Properties predicted by machine learning for possibly hypothetical materials (not simulated directly):

Formula	Functional	Minimum distance across the interface d_min [angstrom]
cubic NaCl(100)/cubic CoSi(100) stack	ML-r2SCAN+rVV10	2.48
cubic NiO(100)/cubic Si(110) stack, lattice match 2	ML-r2SCAN+rVV10	1.71
cubic PtAl(110)/rhombohedral CdCN2(11-20) stack	ML-r2SCAN+rVV10	1.86
cubic YbHg(100)/cubic GaAs(100) stack	ML-r2SCAN+rVV10	2.81
cubic SrO(100)/tetragonal CuGaSe2(110) stack	ML-r2SCAN+rVV10	1.84
hexagonal WC(11-20)/cubic CoSi(100) stack	ML-r2SCAN+rVV10	1.88
hexagonal C(0001)/hexagonal BaNiO3(10-10) stack	ML-r2SCAN+rVV10	3.25
cubic CaO(100)/tetragonal CaWO4(001) stack	ML-r2SCAN+rVV10	2.38
hexagonal FeSn(0001)/rhombohedral CuInO2(01-12) stack	ML-r2SCAN+rVV10	2.04
cubic HgF2(110)/tetragonal SmSF(001) stack	ML-r2SCAN+rVV10	2.15
hexagonal Ta5N6(0001)/trigonal TiTe2(0001) stack	ML-r2SCAN+rVV10	2.82
I41md NbAs(001) on Cmc21 Bi2SiO5(110)	ML-r2SCAN+rVV10	1.97
orthorhombic Sr2Si(001)/cubic Ge(100) stack	ML-r2SCAN+rVV10	2.43
Fm-3m Rh2P(110) on F-43m CuI(110)	ML-r2SCAN+rVV10	2.37
cubic Al(111)/tetragonal Sr4P2O(001) stack	ML-r2SCAN+rVV10	2.48
P-3m1 MgAl2C2(10-11) on Pnma Cr3C2(100)	ML-r2SCAN+rVV10	1.95
P63/mmc NiAs(10-10) on Pm-3m RuAl(110), fit 4	ML-r2SCAN+rVV10	2.37
orthorhombic CrB4(101)/cubic TbZn(100) stack, lattice match 2	ML-r2SCAN+rVV10	2.43
TiO2(112) (I4_1/amd)/cubic BaSnO3(100) stack	ML-r2SCAN+rVV10	1.91
Amm2 BaTiO3(010) on Pm-3m CsCl(110), fit 3	ML-r2SCAN+rVV10	2.83
cubic MgCu2(110)/rhombohedral La4Ti3O12(10-14) stack	ML-r2SCAN+rVV10	1.92
hexagonal Ti(10-10)/cubic La2O3(110) stack	ML-r2SCAN+rVV10	1.89
R3m GeTe(11-20) on Fm-3m KBr(100)	ML-r2SCAN+rVV10	3.47
tetragonal YB4(100)/orthorhombic Rh2O3(010) stack	ML-r2SCAN+rVV10	1.50